Estimates, from a fitted model

Columns: ML-estimated forbidden gap [eV]; ML-estimated enthalpy of formation from the elements [eV/atom]
N₂H₈Pd₀.₄Co₀.₆Cl₄ 2.53 -0.67
CsPb₀.₈Sn₀.₂I₃ 1.51 -1.06
BaBi₂O₄ 3.00 -1.80
CsNb₃(TeO₆)₂ 3.49 -2.25
tetragonal Sn₀.₉₉B₀.₀₁O₂ (space group P4₂/mnm, #136) 3.81 -2.01
Cs₉Bi₁₃Se₂₄ 0.82 -0.70
Bi3NbO7 2.70 -1.79
MgSnSb2 0.69 -0.21
tetragonal HgFe₀.₂₅SiAgCu₀.₇₅Se₄ (space group I-4, #82) 1.23 -0.34
B0.95O0.05 1.88 -0.29
Ca₂TbAg₃Te₄ 1.39 -1.06
FeAs₀.₈₅B₀.₁₅Se 0.28 -0.37
Sr₂TaMoO₆ 1.44 -3.01
Zn2PCl 2.66 -0.79
Eu₂LaSbO₇ 3.15 -3.11
Mn₀.₈₅Cr₀.₁₅O₂ 1.09 -1.87
BaSrGeSe4 2.46 -1.53
Ba₂CaSO₆ 5.21 -2.81
CaW₀.₃₉Mo₀.₆₁O₄ 4.33 -2.71
Cs₂S₈Sn₃Zn 2.77 -0.88
Y₄Se₃O₄ 1.86 -3.06
Hg0.92Zn0.08Se 0.52 -0.26
Ga₂Te₂.₀₂Se₀.₉₈ 1.27 -0.61
Nb₃IrBr₁₈ 1.60 -0.87
InAsSe₄ 1.80 -0.28
monoclinic Ca₂BiSbO₆ (space group P2₁/c, #14) 2.93 -2.30
GaAs0.43P0.57 2.03 -0.47
Ca₂SbOsS₆ 1.12 -1.12
Sc0.22Al0.78N 5.22 -1.71
CuCl1.92F0.08 2.33 -0.78
YZn₃Sb₃ 0.17 -0.45
Al₂Ag₈GeS₉ 2.02 -0.49